CePS4F has an ML-estimated volume per atom that is 22.7 Å³.